Surrogate-model predictions for real and hypothetical materials.

- CaS (100) [Fm-3m] on a BaAl2O4 (0001) [P6_322] substrate: ML-r2SCAN+rVV10 (remark: this method failed a lab check) separation work 1.4 J m-2
- InxGa1−xAs (x = 0.875)/AlP1−xSbx (x = 0.625), coherently strained to (001)-oriented GaAs: ML-HSE06 + SOC (remark: this method failed a lab check) CBM of AlP0.375Sb0.625 relative to In0.875Ga0.125As 0.6 eV